Q: What does ML-r²SCAN give for Sn2ScS3 (space group P-3m1)?
A: The enthalpy of formation is -1.02 eV per atom.